Estimated by a model fitted to DFT

Crystal; Theory; Remark; Work of separation [J/m²]
film of Fe(110) on B-terminated MgB2(10−14); ML-estimated r²SCAN+rVV10; this method has passed no lab check, and failed one on pairs that react; 3.24
tetragonal MoO2(001)/α2-Ti3Al(0001) interface; ML-estimated r²SCAN+rVV10; -; 3.94
tetragonal TiAl3(112)/orthorhombic AlGaN2(010) [wurtzite (10-10)] interface; ML-estimated r²SCAN+rVV10; this method failed a lab check: work of separation; 2.49
film of Ca(001) on BaF2(111); ML-estimated r²SCAN+rVV10; this method failed a lab check: a work of adhesion's change between two substrates; 0.67
fcc Pt(111)/cubic InSb(100) interface; ML-estimated r²SCAN+rVV10; this method failed a lab check: work of separation; 2.5
P-6m2 WC(10-11) on Pm-3m Pd3Sn(110); ML-estimated r²SCAN+rVV10; -; 3.85
tetragonal HfSiS(001)/cubic TiIr3(100) interface; ML-estimated r²SCAN+rVV10; -; 2.34
tetragonal NbP(001)/AlB2-type YSi2(11-20) interface; ML-estimated r²SCAN+rVV10; -; 3.24
δ-Ni2Si(100)/monoclinic SrBi2O4(100) interface; ML-estimated r²SCAN+rVV10; this method failed a lab check: work of separation; 0.99
orthorhombic Bi2S3(100)/orthorhombic ZnSiN2(010) interface; ML-estimated r²SCAN+rVV10; -; 0.65
rhombohedral Y2C(10-14)/cubic ScPd3(110) interface; ML-estimated r²SCAN+rVV10; -; 2.92
orthorhombic IrGe(011)/tetragonal TaO2(101) interface; ML-estimated r²SCAN+rVV10; -; 2.01
I4/mcm Mo5Si3(101) on P63/mmc WS2(0001); ML-estimated r²SCAN+rVV10; this method failed a lab check: work of separation; 0.99
tetragonal NbP(001)/tetragonal Pd4S(100) interface; ML-estimated r²SCAN+rVV10; -; 4.26
fcc Cu(111)/orthorhombic RuB2(100) interface; ML-estimated r²SCAN+rVV10; -; 3.32
hexagonal NiAs(10-10)/orthorhombic InS(100) interface; ML-estimated r²SCAN+rVV10; this method failed a lab check: work of separation; 0.21